ML-r2SCANh predicts that monoclinic TiZr2Sr4O8Se2 in #7 has an estimated band gap of 2.45 eV. ML-DFT-r2SCAN gives non-crystalline SiScMgYOxNy (Si:Sc:Mg:Y = 54:21:20:5, O:N = 94:6) (remark: a learned potential made the glass) an energy of formation of -3.00 eV/atom. ML-DFT-HSE06 gives the monoclinic WInO4 (1 0 0) surface in #14 (from the bulk band edges) an ionization potential (IP) of 5.96 eV. ML-DFT-HSE06 gives N_S in trigonal Cu2BaGeS4 in #152 (remark: further charges may be stable) a (0/-) thermodynamic transition level above the valence band edge of 0.66 eV. ML-DFT-r2SCAN gives orthorhombic Zn5Pt2Li in #42 a ΔHf of -0.45 eV/atom. ML-DFT-r2SCAN predicts that tetragonal CuGa5In2Mg in #123 has a shear modulus μ of 10.1 GPa. ML-r2SCAN+U+rVV10 predicts that the monoclinic V3Si2O8 (0 1 0) surface in #7 has an ionization potential (IP) of 5.15 eV. ML-r2SCAN+rVV10 predicts that the (100) surface of W3SbSe5 in Aem2 has a γ_surf of 0.26 J/m^2.